Estimates for ideal, clean interfaces

crystal; method; remark; result
F-43m TmNiSb(100) on Fm-3m NaCl(100); ML-estimated r²SCAN+rVV10; -; work of separation per unit area 0.53 J/m2
Pm-3m TmTl(111) on P63/mmc Tc(10-10); ML-estimated r²SCAN+rVV10; -; work of separation per unit area 3.32 J/m2
cubic PbTiO3 (110)/trigonal La2O3 (01-11) interface; ML-estimated r²SCAN+rVV10; -; work of separation per unit area 1.3 J/m2
Ce(111) on TaN(11−20) (ε-TaN structure); ML-estimated r²SCAN+rVV10; this method has passed no lab check, and failed one on pairs that react; interface separation energy 3.2 J/m2
P-6m2 NbN(10-11) on I-42d CuPN2(100); ML-estimated r²SCAN+rVV10; this method failed a lab check: work of separation; work of separation per unit area 3.44 J/m2
cubic Ag (111)/orthorhombic LaOS (110) interface; ML-estimated r²SCAN+rVV10; this method failed a lab check: work of separation; work of separation per unit area 0.76 J/m2
P4/nmm Ba2OTe(001) on Fm-3m SrSe(100); ML-estimated r²SCAN+rVV10; -; work of separation per unit area 0.31 J/m2
cubic LaNi2 (111)/rhombohedral Ca2PI (0001) interface; ML-estimated r²SCAN+rVV10; this method failed a lab check: work of separation; work of separation per unit area 0.55 J/m2
tetragonal TaNi2 (112)/tetragonal WSi2 (001) interface; ML-estimated r²SCAN+rVV10; -; work of separation per unit area 5.12 J/m2
cubic LuS (100)/cubic Ag (110) interface; ML-estimated r²SCAN+rVV10; -; work of separation per unit area 1.41 J/m2
hexagonal TiSe (10-10)/orthorhombic Ni3B (001) interface; ML-estimated r²SCAN+rVV10; -; work of separation per unit area 2.78 J/m2
tetragonal TiAl3 (112)/tetragonal MoO2 (101) interface; ML-estimated r²SCAN+rVV10; -; work of separation per unit area 2.88 J/m2
orthorhombic ScGe (010)/hexagonal PbI2 (0001) [4H polytype] interface; ML-estimated r²SCAN+rVV10; this method failed a lab check: work of separation; work of separation per unit area 0.5 J/m2
cubic PaIr3 (100)/monoclinic BiS2 (10-1) interface; ML-estimated r²SCAN+rVV10; this method failed a lab check: work of separation; work of separation per unit area 3.24 J/m2
P63/mmc Pm(0001) on F-43m TiPtSn(110); ML-estimated r²SCAN+rVV10; this method failed a lab check: work of separation; work of separation per unit area 2.91 J/m2
Bi(0001) on YTaO4(−111) (M′-fergusonite structure); ML-estimated r²SCAN+rVV10; this method failed a lab check: a work of adhesion's change between two substrates; interface separation energy 0.33 J/m2